# Neural-network predictions for known or invented materials (not simulated directly)

Gd1 Ni6 [Pm-3m]; ML-r2SCAN; ωp 4.02 eV